Values estimated by a neural network for known or invented materials (not first-principles results):

## (210) CaY6Te8 surface in Fm-3m
ML-r²SCAN+rVV10 results
γ_surf: 0.69 J/m²

## Zr5Ge2As2 in Cmce
ML-r²SCAN results
ħω_p: 1.98 eV